Approximate values: calculated results with some random noise added.

[approximate HSE06 hybrid DFT] The binding energy (positive if they attract) (between neutral defects) for the C_Ga–Fe_Ga complex in alpha-gallium nitride is 1.22 eV.
Method: approximate HSE06 hybrid DFT; property: binding energy (positive if they attract) (between neutral defects); structure: the N_P–N_P complex in cubic gallium phosphide; value: about 0.0 eV.
In the case of Ga on Si's site next to interstitial H in 4H-SiC (P63mc), the binding energy (positive if they attract) (between neutral defects) from approximate HSE06 hybrid DFT is 3.19 eV.
[approximate HSE06 hybrid DFT] The binding energy (positive if they attract) (between neutral defects) for the S_Ge–Hᵢ complex in germanium-I is about 2.3 eV.
Here the binding energy (positive if they attract) (between neutral defects) for the Sb_Si–V_Si complex in c-silicon is given by approximate HSE06 hybrid DFT as about 2.13 eV.
Approximate HSE06 hybrid DFT binding energy (positive if they attract) (between neutral defects) for the Ga_Si–Cuᵢ complex in diamond cubic silicon: 1.6 eV.
The approximate HSE06 hybrid DFT prediction for the binding energy (positive if they attract) (between neutral defects) of the Te_As–Hᵢ complex in zinc-blende aluminum arsenide is about 2.8 eV.
In the case of the Ga_Zn–Si_Ga complex in IGZO (InGaZnO₄) (P2/m, an ordered alloy), the binding energy (positive if they attract) (between neutral defects) from approximate HSE06 hybrid DFT is -0.02 eV.
With exchange and correlation described by approximate HSE06 hybrid DFT, the binding energy (positive if they attract) (between neutral defects) for the In_Ga–V_O complex in β-gallium oxide (C2/m) is 0.06 eV.
For the binding energy (positive if they attract) (between neutral defects) of Si on In's site next to Si on In's site in bixbyite In2O3 (Ia-3), approximate HSE06 hybrid DFT yields 0.8 eV.
Going by approximate HSE06 hybrid DFT, the binding energy (positive if they attract) (between neutral defects) for the O_C–Ti_Si complex in 4H-silicon carbide (P6₃mc) should be about 1.78 eV.
The approximate HSE06 hybrid DFT functional places the binding energy (positive if they attract) (between neutral defects) for the B_Si–Niᵢ complex in silicon-I at 0.59 eV.
Using approximate HSE06 hybrid DFT, we find that the binding energy (positive if they attract) (between neutral defects) for N on O's site next to Sb on Sn's site in rutile SnO2 (P42/mnm) is about 0.62 eV.
With the approximate HSE06 hybrid DFT functional, the binding energy (positive if they attract) (between neutral defects) for the N_Se–Nb_W complex in 2H-tungsten diselenide (P6₃/mmc) works out to about 1.0 eV.
The binding energy (positive if they attract) (between neutral defects) for Ag on Zn's site next to Na on Zn's site in zinc-blende ZnS (F-43m), according to approximate HSE06 hybrid DFT, is about 0.20 eV.
What does approximate HSE06 hybrid DFT give for the binding energy (positive if they attract) (between neutral defects) of the Be_Ga–Mn_Ga complex in wurtzite gallium nitride? 0.39 eV.
The table lists the approximate HSE06 hybrid DFT binding energy (positive if they attract) (between neutral defects) for the Ag_Zn–Al_Zn complex in zincite (zinc oxide) as 2.27 eV.
